Surrogate-model predictions

| Crystal | Symmetry | System | Functional | Pairing energy (neutral defects, positive = bound) [eV] |
|---|---|---|---|---|
| α-SnO | P4/nmm, No. 129 | complex formed by a Ta atom occupying a Sn lattice site and a K interstitial (Ta_Sn–K_i) | ML-predicted HSE | -0.16 |